MgZr2Mn3N6 (C2/m) | ML-r2SCAN | bulk/shear modulus ratio 1.60
Sc3W6Ge2 (Im-3m) | ML-r2SCAN | bulk/shear modulus ratio 2.07
CoGaMg3Se8 (R3m) | ML-r2SCAN | bulk/shear modulus ratio 2.63
Sc3InN (P6/mmm) | ML-r2SCAN | bulk/shear modulus ratio 1.33
Ti4Al2CN (P-3m1) | ML-r2SCAN | bulk/shear modulus ratio 1.26
BaLi2Dy2Cu3O8 (P3) | ML-r2SCAN | bulk/shear modulus ratio 1.93
BaY2Pd3 (P4/mmm) | ML-r2SCAN | bulk/shear modulus ratio 2.77
PtP2Si6 (R3) | ML-r2SCAN+rVV10 | bulk/shear modulus ratio 1.60
KPO3 (R3m) | ML-r2SCAN | bulk/shear modulus ratio 1.79
Cr3AlZn2 (P4/mmm) | ML-r2SCAN | bulk/shear modulus ratio 1.42
Y2Sc2Fe2O (I4/mmm) | ML-r2SCAN | bulk/shear modulus ratio 1.79
Ba4CaCuSn2Te8 (P21/m) | ML-r2SCAN+rVV10 | bulk/shear modulus ratio 1.96
Co2Rh3 (R-3m) | ML-r2SCAN | bulk/shear modulus ratio 1.96
CaYGe2 (Cmcm) | ML-r2SCAN | bulk/shear modulus ratio 1.36
Mn3Sb(BO4)6 (R3) | ML-r2SCAN+U | bulk/shear modulus ratio 1.40
Sc2WC3 (Pbam) | ML-r2SCAN | bulk/shear modulus ratio 1.59
SrPd2In2 (P4/nmm) | ML-r2SCAN | bulk/shear modulus ratio 5.32
ordered Ba0.5Sr0.5Sn (Amm2) | ML-r2SCAN | bulk/shear modulus ratio 1.56
BaSr3Ge4Te16Au8 (I222) | ML-r2SCAN+rVV10 | bulk/shear modulus ratio 2.83
MgMnB14 (Imma) | ML-r2SCAN | bulk/shear modulus ratio 1.135
CaZnO3 (P-1) | ML-r2SCAN | bulk/shear modulus ratio 2.67
ordered Ga0.875Al0.125N (P-3) | ML-r2SCAN | bulk/shear modulus ratio 1.74
SrAu4Bi (F-43m) | ML-r2SCAN | bulk/shear modulus ratio 3.90
SrGePtRh2 (R-3m) | ML-r2SCAN | bulk/shear modulus ratio 2.58